Estimates for ideal, clean interfaces

Ag(111) on BeO(11−20) (wurtzite structure) was studied in ML-estimated r2SCAN+rVV10 (remark: this method failed a lab check: a work of adhesion's change between two substrates), where its ideal work of separation (W_sep) equals 0.5 J/m2.